Properties predicted by machine learning (not simulated directly)

[ML-r²SCAN+rVV10 with HSE06 band edges] CeNaS2 (space group R-3m), S_Ce (remark: further charges may be stable): acceptor ionization energy (0/-) = 1.44 eV
[ML-r²SCAN+rVV10 with HSE06 band edges] RuGa2(001)/MgO(100) heterojunction: Ev(RuGa2) - Ev(MgO) = 3.45 eV